Estimates from a network trained on simulations for real and hypothetical materials (not calculations):

[ML-r2SCAN+rVV10] Ag(001) on top of TaB(111) (remark: this method failed a lab check): ideal work of separation = 2.56 J m⁻²
[ML-DFT-LDA] Mo3S4 in R-3: elastic shear modulus = 28.5 GPa